Within ML-r²SCAN+rVV10, amorphous Sc62Si38 oxynitride with 23% N (remark: a learned potential made the glass) is found to have a Young's modulus of 127 GPa.
Within ML-r²SCAN+rVV10 with HSE06 band edges, a rhombohedral Bi(0001)/monoclinic AlGa3N4(010) [wurtzite (11-20)] stack (remark: this method failed a lab check) is found to have an electron barrier of 1.72 eV.
La2MgPd3Ga4 in P-4m2 was studied in ML-r²SCAN, where its plasma frequency equals 4.29 eV.
Within ML-r²SCAN, the (010) surface of Y2MnPbSe2O3 in Cmm2 (from the bulk band edges) is found to have an ionization potential of 5.32 eV.
an AlB2-type YSi2(10-10)/hexagonal Na3P(0001) stack was studied in ML-r²SCAN+rVV10 with HSE06 band edges (remark: this method failed a lab check), where its electron barrier equals 0.21 eV.
Within ML-r²SCAN, Ni on an AlGaN2(000-1) substrate is found to have an interface energy of 2.13 J/m².
Within ML-r²SCAN with HSE06 band edges, CaBi2 on AlN(10-10) (remark: this method failed a lab check) is found to have an electron barrier of 2.35 eV.
Within ML-r²SCAN, a pair of Sr_Rh and Rh_Sr antisite defects in SrScRhS4 in P2_1/m (charge: 0) is found to have an energy to exchange two nearby atoms of 3.19 eV.